According to ML-r²SCAN+rVV10, the (100) facet of PtTl<sub>2</sub>As<sub>4</sub>S<sub>8</sub> (space group C2/c) has an ionization potential of 5.39 eV. According to ML-r²SCAN with HSE06 band edges, the F<sub>O</sub> defect in In<sub>3</sub>O<sub>4</sub>F (space group Cmcm) (in the growth that favours it most) (remark: further charges may be stable) has a formation energy with Fermi level in mid gap of -1.40 eV. According to ML-r²SCAN+U, the (111) facet of WMnSrO<sub>6</sub> (space group P2<sub>1</sub>/c) has an ionization potential of 6.53 eV. At the ML-PBEsol + SOC level, NbMnCuS<sub>4</sub> (space group Imma) shows a resistivity at 300 K of 106 μΩ cm. According to ML-r²SCAN, the (10-1) facet of Bi<sub>2</sub>Sc<sub>3</sub>Te<sub>6</sub> (space group C2/m) has a surface energy of 0.24 J/m². At the ML-PBEsol + SOC level, CuNi<sub>3</sub> (space group R-3m) shows a resistivity at 300 K of 3.03 μΩ cm. According to ML-HSE, LiBO<sub>2</sub> (space group P-6) has a predicted band gap of 7.13 eV. According to an ML model of a learned potential, amorphous Si18Sb14Ge42Te26 has a density of 4.94 g/cm³.